Surrogate-model predictions

compound & space group & case & theory & remark & result \\
\hline
bixbyite In2O3 & Ia-3 & Na_In-V_In pair & ML-HSE06 & shallow levels aren't counted & transition level above valence band (+2/+1) 0.18 eV \\
theta-Al2O3 & C2/m & Ni_Al-V_Al complex & surrogate HSE06 & shallow levels aren't counted & (-2/-3) level measured from the valence band maximum 2.52 eV \\
tetragonal SrTiO3 & - & Mn_Sr-Cr_i complex & ML-HSE06 & shallow levels aren't counted & E(+3/+2) − E_VBM 1.61 eV \\
argutite (GeO2) & - & nearest-neighbor pair of interstitial chlorine and an aluminum atom occupying a germanium site & ML-HSE06 & shallow levels aren't counted & transition level above valence band (+1/0) 0.58 eV \\
α-GaN & - & O interstitial as a nearest neighbour of the N monovacancy & ML-predicted HSE06 & shallow levels aren't counted & +1/-1 level relative to the VBM 2.08 eV \\
4H-SiC & P63mc & P_Si-Te_C complex & ML-HSE06 & shallow levels aren't counted & location of ε(+3/+1) above the valence band edge 1.44 eV \\
cubic boron arsenide & F-43m & C-on-B substitution paired with an interstitial vanadium atom & estimated HSE06 & shallow levels aren't counted & charge-state transition level (+1/0) referenced to the VBM 0.59 eV \\
ferroelectric orthorhombic HfO2 & - & 1NN complex of the W-on-Hf substitution with a single S atom replacing O & estimated HSE06 & shallow levels aren't counted & transition level above valence band (0/-1) 4.61 eV \\
ZrSiO4 & I41/amd & Fe at a Zr site paired with a N_O substitution & surrogate HSE06 & shallow levels aren't counted & location of ε(0/-1) above the valence band edge 2.08 eV \\
diamond cubic Si & Fd-3m & Co_i-N_i complex & ML-predicted HSE06 & shallow levels aren't counted & transition level above valence band (+1/0) 0.19 eV \\
rhombohedral perovskite LaAlO3 & - & complex of barium in place of one lanthanum atom and an iodine atom occupying an oxygen site & surrogate HSE06 & shallow levels aren't counted & +3/+2 level, VBM-referenced 0.15 eV \\
Hf0.5Zr0.5O2 in hafnia's polar orthorhombic form, with Hf and Zr in alternate (001) planes & - & complex of La at a Zr site and interstitial Hf & estimated HSE06 & shallow levels aren't counted & position of the +1/0 level above the VBM 4.57 eV \\
wurtzite ZnO & - & interstitial O with Nb at a site normally held by Zn as its nearest neighbour & ML-predicted HSE06 & shallow levels aren't counted & +2/+1 charge-state transition energy above the VBM 1.83 eV \\
molybdenite (MoS2) & P63/mmc & tungsten replacing a molybdenum atom beside titanium at a molybdenum site & estimated HSE06 & shallow levels aren't counted & ε(0/-1) referenced to the valence band edge 0.15 eV \\
romarchite (SnO) & - & vacant O site beside substitutional P on the Sn sublattice & estimated HSE06 & shallow levels aren't counted & (+1/-1) level measured from the valence band maximum 0.57 eV \\
β-Si3N4 & - & complex of a single In atom replacing Si and Nb substituting for Si at nearest-neighbour separation & surrogate HSE06 & shallow levels aren't counted & ε(-1/-2) − E_V 4.69 eV \\